formula & space group & system & theory & remark & result \\
\hline
Nb$_{3}$AlO$_{9}$ & Fm$\bar{3}$m & O-site F, in the growth environment that most promotes this defect & ML-r2SCAN with HSE06 band edges & further charges may be stable & ΔH$_{f}$ (E$_{F}$ = E$_{VBM}$ + E$_{g}$/2) -1.0 eV \\
HfC (100) [Fm$\bar{3}$m] on top of Xe (100) [Fm$\bar{3}$m] & - & - & ML-r2SCAN+rVV10 & this method failed a lab check & work of interfacial separation 0.2 J/m2 \\
PdCS$_{3}$ & C2/m & antisite Pd on the C sublattice & ML-r2SCAN+rVV10 with HSE06 band edges & further charges may be stable & acceptor ionization energy (0/−) 1.3 eV \\
GeAsTe$_{3}$ (10$\bar{1}$4) surface & R$\bar{3}$ & - & ML-DFT (r2SCAN) & - & r2SCAN-calculated oxygen adsorption energy ΔE_O 1.1 eV \\
amorphous Si64Nb26Bi10 oxide & - & - & ML-r2SCAN+rVV10 & a learned potential made the glass & Young's modulus 56 GPa \\
Ni$_{16}$S$_{7}$ (1 1 1) surface & I$\bar{4}$3m & - & an ML model of the study of adsorption in HSE06 (starting from r2SCAN's structures) & - & E$_{ads}$ of CO (HSE06) -1.8 eV \\
Rh$_{8}$Si$_{5}$ & I4/mcm & - & ML-DFT (r2SCAN) & - & estimated band gap 0.0 eV \\
BaO (100) [Fm$\bar{3}$m]/Ta$_{3}$N$_{5}$ (001) [Cmcm] junction & - & - & ML-r2SCAN+rVV10 with HSE06 band edges & - & valence band offset E$_{v}$(film) − E$_{v}$(substrate) -1.1 eV \\
MgBr$_{2}$ (0001) [P$\bar{3}$m1]/Sr$_{3}$As$_{4}$ (010) [Fdd2] junction & - & - & ML-r2SCAN+rVV10 with HSE06 band edges & - & valence band offset E$_{v}$(film) − E$_{v}$(substrate) -4.4 eV \\
PbI$_{2}$ (0001) [P6$_{3}$mc] [4H polytype] on top of Mg (0001) [P6$_{3}$/mmc] & - & - & ML-r2SCAN+rVV10 & this method failed a lab check & work of interfacial separation 0.2 J/m2 \\
bilayer ZrTaTe & - & - & ML-r2SCAN+rVV10 & this method failed a lab check & interlayer separation energy 0.43 J/m2 \\
La$_{3}$Co–a-ZrO$_{2}$ interface & - & - & ML-DFT (r2SCAN) & a learned potential made the glass & work of separation W$_{sep}$ without relaxation 3.6 J/m2 \\